Machine-learning estimates, not calculations

With surrogate r2SCAN+rVV10, we obtain for Rb2Se (111) grown on CaHI (001) an interfacial work of separation of 0.16 J m⁻². With surrogate r2SCAN+rVV10, we obtain for CoSn2 (110) grown on Nb5N6 (0001) an interfacial work of separation of 2.64 J m⁻².